Rough figures, taken from calculations and perturbed at random

At the approximate HSE06 level, a single Mg atom replacing Al paired with Cl at a site normally held by O at nearest-neighbour distance in α-Al2O3 [R-3c] shows a binding energy of the complex formed via Cl_O(+1) + Mg_Al(-1) → Cl_O–Mg_Al(0) of 0.9 eV.